ML-DFT-r2SCAN predicts that CaLa2YFeC3 (P4/nmm, tetragonal) has a plasma frequency of 1.84 eV.
ML-DFT-r2SCAN gives ZrCo6Zn6 (Immm, orthorhombic) a plasma frequency of 3.68 eV.
ML-r2SCAN, from the Fermi surface gives Sn5Sb6 (P4/nmm, tetragonal) a mean plasma frequency of 6.72 eV.
ML-DFT-r2SCAN predicts that Ca2GaAs (P4/mmm, tetragonal) has a plasma frequency of 5.02 eV.
ML-DFT-r2SCAN gives LaYbGaSi2Pd2 (Cm, monoclinic) a plasma frequency of 3.21 eV.
ML-DFT-r2SCAN predicts that Sc5VCo3Cu2Ni (Cm, monoclinic) has a plasma frequency of 2.33 eV.
ML-r2SCAN+rVV10 predicts that La4MgZnIrRh (Cm, monoclinic) has a plasma frequency of 2.48 eV.
ML-DFT-r2SCAN gives ZrV4Mo5 (P4/mmm, tetragonal) a plasma frequency of 6.21 eV.
ML-DFT-r2SCAN predicts that Ac2ScZr (Amm2, orthorhombic) has a plasma frequency of 2.66 eV.
ML-DFT-r2SCAN gives Ir3PtZnGa3 (P4mm, tetragonal) a plasma frequency of 4.75 eV.
ML-DFT-r2SCAN predicts that La2YMgO (P4/mmm, tetragonal) has a plasma frequency of 3.56 eV.
ML-DFT-r2SCAN gives Nb4Ga3Mo2 (P4_2/mnm, tetragonal) a plasma frequency of 2.64 eV.
ML-DFT-r2SCAN gives Ba6Ag2Ga (Fmmm, orthorhombic) a plasma frequency of 2.51 eV.
ML-r2SCAN+rVV10 predicts that Ca2Ni3Bi4 (Cmce, orthorhombic) has a plasma frequency of 3.07 eV.
ML-DFT-r2SCAN predicts that Y13Co2 (P-1, triclinic) has a plasma frequency of 1.26 eV.
ML-DFT-r2SCAN gives Ca8Ni9Rh (C2/m, monoclinic) a plasma frequency of 2.34 eV.
ML-DFT-r2SCAN gives La2Mg16Zn (R3m, rhombohedral) a plasma energy in r2SCAN of 2.80 eV.
ML-DFT-r2SCAN predicts that MgNi3Pd2 (P6_222, hexagonal) has a plasma energy in r2SCAN of 4.15 eV.
ML-r2SCAN+rVV10 predicts that Sr6Pd2NS (P21/c) has a plasma frequency of 1.67 eV.
ML-DFT-r2SCAN predicts that Ir2Si3 (P6_3/mmc, hexagonal) has a plasma frequency of 5.98 eV.
ML-DFT-r2SCAN gives LaHfAl13Cu29 (P-6m2, hexagonal) a plasma frequency of 3.87 eV.
ML-DFT-r2SCAN predicts that As3AuO (Pm-3m, cubic) has a plasma frequency of 5.83 eV.
ML-r2SCAN+rVV10, from the Fermi surface gives Ba3Sr6InGa3Cu2 (Cmcm) a mean plasma frequency of 1.64 eV.
ML-DFT-r2SCAN predicts that Ba6RhZn2 (P2_1/c, monoclinic) has a plasma frequency of 1.46 eV.
ML-DFT-r2SCAN predicts that Nb12Mn6Se (R-3) has a plasma frequency of 1.87 eV.
ML-DFT-r2SCAN gives Nb3Al10V8Ga2W (P3m1, trigonal) a plasma frequency of 1.93 eV.
ML-DFT-r2SCAN predicts that IrPtGe (Amm2, orthorhombic) has a plasma frequency of 4.63 eV.
ML-DFT-r2SCAN gives Sr2ZnPt4Ge3 (P-4m2, tetragonal) a plasma frequency of 4.57 eV.
ML-DFT-r2SCAN gives Ta5Mn4Ni (P4/mmm, tetragonal) a plasma frequency of 3.53 eV.
ML-DFT-r2SCAN gives Sc3Ir2 (P1, triclinic) a plasma frequency of 1.74 eV.
ML-DFT-r2SCAN predicts that Ca6Ga2Bi (Immm, orthorhombic) has a plasma frequency of 1.82 eV.
ML-DFT-r2SCAN gives Al8Mn2Ir (C2/m, monoclinic) a plasma frequency of 2.59 eV.